Values estimated by a neural network:

Q: What does ML-r²SCAN and HSE06 give for BaSe3V (No. 9)?
A: The largest clamped film e31f is 0.54 C/m².